ML estimates for materials that may not exist:

formula & symmetry & case & functional & remark & result \\
\hline
monoclinic hafnium triselenide (HfSe$_{3}$) & P2$_{1}$/m & neutral Hf vacancy, Hf-rich chemical potentials & ML-r2SCAN+rVV10 & - & formation energy 6.7 eV \\
Tl4TeSe5 & P-1 & - & ML-r2SCAN+rVV10 & without LO-TO splitting & highest zone-center phonon frequency 202 cm⁻¹ \\